Crystal  Symmetry  Theory  Largest phonon band gap [cm^-1]
Mg6Sc2Ga2Cu21 intermetallic  P-1  ML-r²SCAN  7
CuAu2TiSe4  R-3m  ML-r2SCAN+rVV10  23
potassium scandium chromium sulfide (K2ScCrS4)  P2/m  ML-r2SCAN+rVV10  0
CrSbF6  P-1  ML-r2SCAN+U  20
CsRbCe2Hg2O6  P-1  ML-r2SCAN+rVV10  34
neodymium copper magnesium telluride (NdCuMgTe3)  P21/m  ML-r²SCAN  8
silver hafnium oxide (Ag2HfO3)  P212121  ML-r²SCAN  34
CuKCs4O2S  P1  ML-r²SCAN  182
Mg3Hf2SeN4  P21  ML-r²SCAN  8
magnesium cadmium telluride (MgCd4Te5)  R3m  ML-r2SCAN+rVV10  78
Sr6Te2Se9S3  C2  ML-r²SCAN  57
SnSbRu  P21  ML-r²SCAN  1